Estimates from a network trained on simulations for possibly hypothetical materials (not first-principles results)

With ML-r2SCAN+rVV10, we obtain for monolayer BiOCl on Sb(01-12) a work of adhesion W_adh for rigid separation of 0.26 J m-2.